## amorphous WZnGaSnOx (W:Zn:Ga:Sn = 35:27:23:15)
ML-r2SCAN results
remark: a learned potential made the glass
static dielectric constant: 11.6

## amorphous Mo–Ti–Si (43 at.% Mo, 40 at.% Ti and 17 at.% Si)
ML-r2SCAN results
remark: a learned potential made the glass; the modulus is about 15% above a fully relaxed glass's
Young's modulus: 149 GPa

## amorphous Si72Ca28 oxynitride with 35% N
ML-r2SCAN+rVV10 results
remark: a learned potential made the glass
formation energy: -2.40 eV/atom

## ThSnPo (#129), (102) surface plane
ML-r2SCAN results
surface energy: 0.69 J/m2

## LaIr₂Au₃ (#191)
ML-r2SCAN results
bulk modulus: 164 GPa

## Mg₅P₂Te₂ (#137)
ML-r2SCAN+rVV10 results
mean lattice thermal conductivity with one isotope of each element at 300 K by the Boltzmann equation in r2SCAN: 2.69 W/(m K)

## Zn2InTaN4 (I-42m)
ML-r2SCAN results
hole mass: 1.12 m_e

## Zr₂Co₂Rh (#71)
ML-r2SCAN, quasi-harmonic to first order results
mean linear thermal expansion at 300 K by r2SCAN: 8.8 10⁻⁶/K